Surrogate-model predictions

1. ZrSiO4 (I41/amd), Ge_i^0, zircon-type: estimated r2SCAN long-range migration barrier 0.41 eV